Compound & Symmetry & System & Theory & Workfunction [eV] \\
\hline
Ga5Zn2 & P6/mmm & (11-21) surface & ML-DFT-r2SCAN & 4.17 \\